Task: estimate the ML-DFT-r2SCAN result for La3Au4Ga2 (C2/m).
Answer: intrinsic resistivity at 300 K 90 μΩ cm

Q: What does ML-DFT-PBEsol give for Y5Sb3 (P4/nmm)?
A: The intrinsic resistivity at 300 K is 47 μΩ cm.